Estimates for ideal, clean interfaces

With surrogate r²SCAN+rVV10, we obtain for CsCl-type PrMg (110)/orthorhombic NiGe (101) a work of separation of 2.68 J/m².